orthorhombic intermetallic WMoIrAg (space group Pmmm) by ML-r2SCAN → θD 364 K
tetragonal intermetallic BaCd2Rh2Au2 (space group I4/mmm) by ML-r2SCAN → θD 205 K
monoclinic Yb2Au2HfO5 (ytterbium gold hafnium oxide) (space group C2/m) by ML-r2SCAN → θD 265 K
rhombohedral intermetallic Ag2Al5 (space group R-3m) by ML-r2SCAN → θD 351 K
hexagonal Hf6Bi2P (hafnium bismuth phosphide) (space group P-62m) by ML-r2SCAN → θD 235 K
hexagonal intermetallic Ti2RuNi3 (space group P-6) by ML-r2SCAN → θD 428 K
orthorhombic C8H16Cl4S4Sn (space group Cmcm) by ML-r²SCAN+rVV10 → θD 275 K
Al7BN8 (space group Cm) by ML-r2SCAN → θD 977 K